Mn9Co4Ru3O32 (Ama2)
functional: ML-r2SCAN+U
predicted E_gap: 0.2 eV

BaPb2MgCd4O8 (No. 139)
functional: ML-r2SCAN
predicted E_gap: 0.3 eV

MnGe8O7F22 (No. 4), interstitial F
functional: ML-r2SCAN+rVV10 with HSE06 band edges
remark: further charges may be stable
acceptor ionization energy (0/-1): 2.1 eV

BaPd2Bi (Pnma)
functional: ML-r2SCAN
Drude plasma energy ħΩ_p: 2.1 eV

TaMo15 (Pm-3m)
functional: ML-r2SCAN
Drude plasma energy ħΩ_p: 7.4 eV

ScSbO4 (No. 13), O vacancy (Vac_O) diffusion, ion charge: -2, path: the easiest
functional: ML-r2SCAN on a learned potential's paths
E_m: 1.2 eV

LiAl2PS2 (No. 58)
functional: ML-HSE06
predicted E_gap: 3.4 eV

Ba3CuBiBO8 (No. 8)
functional: ML-r2SCAN
high-frequency dielectric constant: 4.9